Predictions of a model fitted to DFT for real and hypothetical materials (not simulated directly)

ML-r2SCAN+rVV10 with HSE06 band edges gives a chlorine atom occupying a selenium lattice site in AgMg2InSe4 (No. 8) (remark: further charges may be stable) a (0/1-) charge transition level below the CBM of 0.01 eV.
ML-HSE gives a silver vacancy in Ag2SiSeS2 (No. 44) (remark: further charges may be stable) a (0/1-) charge transition level below the CBM of 1.46 eV.